These calculated values have been blurred a little, so none is exact

SiC in P63mc, Au migration by the interstitial mechanism, 4H, charge -1
functional: approximate r2SCAN meta-GGA
E_mig within the (0 0 1) plane: 1.1 eV

wurtzite BeO, carbon interstitial migration, -2 charge state
functional: approximate r2SCAN meta-GGA
migration energy (Em) for three-dimensional transport: 1.32 eV

β-Ga₂O₃, boron interstitial migration, +3 charge state
functional: approximate r2SCAN meta-GGA
migration barrier along [0 1 0]: 1.14 eV

C in Fd-3m, Ca migration by the interstitial mechanism, diamond-cubic, charge +2, unpaired electrons: 2
functional: approximate r2SCAN meta-GGA
remark: In r2SCAN a form with the displaced host atom further from the guest, or the host further rearranged, lies up to 0.6 eV below the lowest compact form; If the spin changes on the way, to 0 unpaired electrons, the barrier in r2SCAN could be as low as 2.29 eV, or lower if opposite spins part; If the spin changes on the way, to 0 unpaired electrons, the barrier in HSE06 could be as low as 2.50 eV, or lower if opposite spins part
migration energy (Em) for three-dimensional transport: 2.64 eV